Approximate values from a learned model for possibly hypothetical materials (not first-principles results).

With ML-r²SCAN, we obtain for Ba6Sc2Ga4O15 (Cc) a total (electronic + ionic) dielectric constant of 20.0.
Calculations on rhombohedral LuMgO3 (No. 148) with ML-r2SCAN+U yield a total (electronic + ionic) dielectric constant of 12.0.
Calculations on monoclinic SnMnAg2Se4 (No. 7) with ML-r2SCAN, with PBEsol+U's ε∞ yield a total (electronic + ionic) dielectric constant of 11.5.
Calculations on tetragonal Mg2KRbAs2 (No. 99) with ML-r²SCAN yield a total (electronic + ionic) dielectric constant of 10.8.
Calculations on Nd8O9Se3 (C2/m) with ML-r²SCAN yield a total (electronic + ionic) dielectric constant of 17.1.
With ML-r²SCAN, we obtain for trigonal PrLa2Se2I3O (No. 143) a total (electronic + ionic) dielectric constant of 13.7.
With ML-r2SCAN and r2SCAN+rVV10, we obtain for MgZn2Ge6P6 (P-6) a total (electronic + ionic) dielectric constant of 16.1.
Calculations on CaLaGa3OS6 (Cmm2) with ML-r2SCAN and HSE06 yield a total (electronic + ionic) dielectric constant of 11.0.